Q: What does ML-DFT (r2SCAN) give for tetragonal Mg2Ga4Ag3Pd2 (I4mm)?
A: The plasma frequency is 6.3 eV.

Q: What does ML-HSE06 + spin-orbit coupling give for the junction between Ga0.4375Al0.5625N and Ga0.875In0.125N on ZnO(0001) (remark: this method failed a lab check)?
A: The electron barrier from the first layer into the second is -0.9 eV.

Task: estimate the ML-DFT (r2SCAN) result for monoclinic Pd16Ta15As (Pm).
Answer: estimated band gap 0.0 eV

Q: What does an ML model of the study of adsorption in HSE06+D4 (starting from r²SCAN's structures) give for tetragonal BaMo2O7(001) surface (P4/mmm)?
A: The adsorption energy of H by HSE06+D4 is -0.7 eV.